At the ML-r²SCAN+U level, a (21-34)-oriented Y$_3$CrO$_6$ surface (space group R-3) shows an ionisation energy of 3.93 eV.

At the ML-r²SCAN with HSE06 band edges level, a substitutional nitrogen impurity at the oxygen site (NO) in Y$_2$O$_2$S (space group P-3m1) (in the growth limit that most favours this defect) (remark: further charges may be stable) shows a formation energy with the Fermi level at midgap of 0.67 eV.

According to an ML model of the study of adsorption in HSE06+D4 (starting from r²SCAN's structures), a (01-1)-oriented Na$_4$Li$_{15}$P$_{21}$ surface (space group P-1) has a ΔE$_{ads}$(CO) at the HSE06-D4 level of -0.48 eV.

According to ML-r2SCAN, BaCa$_7$Ga$_4$N$_4$ (space group Fmm2) has a bulk modulus B of 50.9 GPa.